Learned estimates of DFT results for possibly hypothetical materials

ML-r²SCAN+rVV10 run on amorphous Mo43As22Te35 (remark: a learned potential made the glass) finished: material density = 6.72 g/cm3
ML-r²SCAN run on a-Fe0.65Hf0.27Ni0.08 (remark: a learned potential made the glass) finished: material density = 10.44 g/cm3
ML-r²SCAN+rVV10 run on melt-quenched amorphous Sb0.11Se0.74S0.15 (remark: a learned potential made the glass) finished: material density = 4.18 g/cm3
ML-r²SCAN+rVV10 run on melt-quenched amorphous Zr0.73Ta0.24Hf0.03O2.12 (remark: a learned potential made the glass) finished: material density = 6.35 g/cm3